barium praseodymium ruthenium oxide (Ba₂PrRuO₆) (C2/m) / ML-r2SCAN / shear modulus 44.5 GPa
Cu₃Pt₆Al intermetallic (Pccn), (010) slab / ML-r2SCAN / surface energy 1.88 J/m2
cesium scandium telluride (CsScTe₂) (R3̄m) / ML-r2SCAN+rVV10 / energy of formation -1.48 eV/atom
hafnium iron rhodium silicide (HfFeRhSi) (F4̄3m) / ML-r2SCAN / bulk modulus 197 GPa
K₃Na(SeO₄)₂ (tripotassium sodium diselenate) (P3̄m1) / ML-r2SCAN (remark: without LO-TO splitting) / top optical phonon 931 cm-1
cesium rubidium titanium arsenide (CsRbTiAs₂) (C2) / ML-r2SCAN / shear modulus 8.8 GPa
AlPSe2S2 (C2), (100) surface / ML-r2SCAN+rVV10 / surface energy 0.28 J/m2
amorphous Se91Pb9 oxide / ML-r2SCAN+rVV10 (remark: a learned potential made the glass) / Young's modulus 35.8 GPa
amorphous La₂O₃–SiO₂–Al₂O₃ (40.8 mol% La₂O₃, 40 mol% SiO₂, 19.2 mol% Al₂O₃) / ML-HSE06 (remark: a learned potential made the glass) / estimated gap with tail states 5.45 eV
Na3MoN3 (P21/c), (10-1) surface / ML-r2SCAN / surface energy 0.65 J/m2
IrCuZn₂ intermetallic (P4/mmm), (111) slab / ML-r2SCAN / surface energy 1.53 J/m2
Zr₉S₂ (001)/LaSb₅O₁₂ (101̄4) stack / ML-r2SCAN+rVV10 (remark: this method failed a lab check) / work of separation 4.95 J/m²
RbBr (100) contacted by TiSi₂ (010) [Cmcm] / ML-r2SCAN+rVV10 with HSE06 band edges (remark: this method failed a lab check) / electron barrier 1.04 eV
CsMgScCl6 (P-31c) / ML-r2SCAN+rVV10 / hole mass 8.2 m_e
MoVTiCaFrF₁₂ (P1̄) / ML-HSE06, on the structure from r2SCAN+U / electronic permittivity 2.29
film of HfNi₂Si₂ on GaAs (001) / ML-r2SCAN with HSE06 band edges (remark: this method failed a lab check) / electron barrier 0.71 eV
amorphous Ti38Ta34Bi17Te11 oxide / ML-r2SCAN+rVV10 (remark: a learned potential made the glass) / density 6.44 g/cm³
amorphous Y₂O₃–HfO₂–B₂O₃–P₂O₅ (50.4 mol% Y₂O₃, 40 mol% HfO₂, 7.2 mol% B₂O₃, 2.4 mol% P₂O₅) / ML-r2SCAN with HSE06's shift (remark: a learned potential made the glass; this method failed a lab check) / estimated Tauc gap 5.55 eV
Ti₃AuGa₂ intermetallic (Cmmm) / ML-r2SCAN / plasma frequency 3.73 eV
strontium zinc oxide (Sr₁₅ZnO₁₆) (P4/mmm), neutral Zn-site vacancy (V_Zn), zinc chemical potential at its upper limit / ML-r2SCAN / defect formation energy 4.27 eV
amorphous SiO2/HfO2 with an oxide layer of 75% Ce and 25% Ti / ML-r2SCAN (remark: a learned potential made the glass; this method failed a lab check; the HfO2 is largely crystalline) / threshold shift -0.449 V
Ca2AgBiS4 (Fmm2), F on S's site / ML-r2SCAN with HSE06 band edges (remark: further charges may be stable) / transition level above valence band (+1/0) 1.25 eV
Si2SeS (Pmc21), (110) surface / ML-r2SCAN+rVV10 / surface energy 0.28 J/m2
amorphous Al₀.₅₉Zn₀.₃W₀.₁₁O₀.₆₅N₀.₅₈ / ML-r2SCAN+rVV10 (remark: a learned potential made the glass) / density 4.54 g/cm³